Estimated by a model fitted to DFT

diamond-cubic Ge [Fd-3m], nearest-neighbor pair of a Co interstitial and Te at a Ge site
functional: surrogate HSE06
pair binding energy for a Fermi level at mid-gap: -0.67 eV

alpha-quartz SiO2 [P3221], complex of a F_O substitution and a K_i interstitial
functional: ML-estimated HSE06
fixed-charge binding energy (q = 0): 1.78 eV

zinc-blende CdTe, Be_Cd-V_Te pair
functional: ML-estimated HSE06
binding energy of the complex formed via Be_Cd(0) + v_Te(0) → Be_Cd–v_Te(0): 0 eV

bulk 2H-MoS2, complex of a C_S substitution and tin at a molybdenum site
functional: ML-HSE06
binding energy of the complex formed via C_S(0) + Sn_Mo(0) → C_S–Sn_Mo(0): 0.6 eV